Wherever a method is named below, the value is a machine-learned estimate of what it would give, not a calculation or measurement. Some random noise has been added.

For the pair binding energy (positive = bound) for neutral pair from neutral constituents of H replacing O complexed with In replacing Cu in Cu2O (Pn-3m, cubic), estimated HSE06 hybrid DFT yields 1.8 eV.
We report the estimated r2SCAN meta-GGA segregation energy (final minus initial energy as the dopant leaves the semiconductor interior for the best interface site) for the S_i defect at the interface between NiGa and SiGe (110) (remark: an idealized interface) as about -2.11 eV.
The estimated r2SCAN meta-GGA segregation energy (dopant energy at the best interface site minus that inside the semiconductor) for an extra Ta atom between lattice sites at the SiGe (001) face beneath a layer of Ti (hcp) (remark: an idealized interface) is -3.30 eV.
For the Lu5Si3/Ge (001) interface with one B atom in an interstitial position (remark: an idealized interface), we find the estimated r2SCAN meta-GGA segregation energy (energy change on moving the dopant from inside the semiconductor to its most stable interface site) to be about -2.65 eV.
Estimated separation energy per unit area (after relaxation, impurity kept on the side that minimizes the energy) for the interface between Nb (110) and TiN (001) (rock salt structure) containing B at an areal density of 10.1 nm^-2 (remark: this method has passed no lab check, and failed one on pairs that react) (estimated r2SCAN+rVV10): 2.95 J m⁻².
In this work, the binding energy E_b for neutral pair from neutral constituents (positive if bound) for the As_F-Li_Ca associate in fluorite calcium fluoride at the estimated HSE06 hybrid DFT level is about 3.8 eV.
The table lists the estimated HSE06 hybrid DFT pair binding energy for neutral defects (positive if bound) for Co on Si's site next to F on Si's site in diamond cubic Si (Fd-3m) as 2.12 eV.
In this work, the relaxed adhesion energy (work per area to split the interface, minimized over which surface keeps the impurity) for an interface holding Cl at a dose of 1.2e15 cm^-2 between V (110) and NiSi2 (110) (fluorite structure) (remark: not checked against measurements) at the estimated r2SCAN meta-GGA level is 0.35 J m⁻².
Estimated r2SCAN+rVV10 predicts the relaxed interfacial work of separation for the interface between Ag (111) and YF3 (001) (β-YF3 structure) containing 1.1e15 atoms/cm² of S (remark: this method failed a lab check: a work of adhesion's change between two substrates) to be 0.4 J m⁻².
Evaluating the binding energy (positive if they attract) (between neutral defects) for the (Bi_Be–V_Be) defect complex in wurtzite BeO (P63mc) with estimated HSE06 hybrid DFT gives 7.8 eV.
For a vacancy with one Si and one In on neighbouring lattice sites in diamond-cubic Ge (Fd-3m) (remark: all defects neutral), the total cluster binding energy expected from estimated HSE06 hybrid DFT is 1.5 eV.
